Approximate values from a learned model for possibly hypothetical materials (not first-principles results)

We ran ML-DFT (r2SCAN) on TlBS₃ [No. 9] and found that its spacing of the two lowest CBs is 0.56 eV.